Estimated by a model fitted to DFT

| formula | theory | remark | work of separation [J/m²] |
|---|---|---|---|
| PbTiO3(100) (P4mm) covered by MnSb(10-10) (P63/mmc) | ML-estimated r2SCAN+rVV10 | this method failed a lab check: work of separation | 0.54 |
| I41/amd HfSiO4(110) on I4/mmm Rb2HgO2(001) | ML-estimated r2SCAN+rVV10 | - | 0.29 |
| LaSF(001) (P4/nmm) covered by NdSb(100) (Fm-3m) | ML-estimated r2SCAN+rVV10 | this method failed a lab check: work of separation | 0.56 |
| V3Ge(100) (Pm-3n) covered by FeCo(110) (Pm-3m) | ML-estimated r2SCAN+rVV10 | - | 4.29 |
| P4/mbm Ta3B2(110) on P63/mmc Zr2InN(0001) | ML-estimated r2SCAN+rVV10 | - | 4.95 |
| PdSi(111) (MnP type)–In(101) interface | ML-estimated r2SCAN+rVV10 | this method has passed no lab check, and failed one on pairs that react | 1.68 |
| WB(112) (α-MoB type)–Rh(111) interface | ML-estimated r2SCAN+rVV10 | this method has passed no lab check, and failed one on pairs that react | 4.76 |
| Pd3Te2(010) (Cmcm) covered by Ti5Si3(10-11) (P63/mcm) | ML-estimated r2SCAN+rVV10 | - | 3.47 |